Surrogate-model predictions

HfO2, Lu atom at an interstitial site [+3], polar orthorhombic by ML-predicted HSE06 -> migration enthalpy 2.59 eV
SiC (P63mc), vacancy-mediated Sn diffusion, 4H, on Si's site, paired with a vacancy of Si, charge +2 by surrogate HSE06 -> migration barrier 6.93 eV
GeO2 (P42/mnm), Cr migration by the interstitial mechanism, rutile, charge +3 by ML-r2SCAN -> kinetic barrier to long-range diffusion 1.66 eV
ZrO2 (P42/nmc), Hf migration by the vacancy mechanism, tetragonal, on Zr's site, paired with a vacancy of Zr, charge -4 by ML-predicted HSE06 -> hopping barrier for long-range diffusion 3.34 eV